At the ML-r²SCAN+rVV10 level, platinum ditelluride monolayer on an osmium(0001) electrode shows a work of separation without relaxation of 1.8 J/m².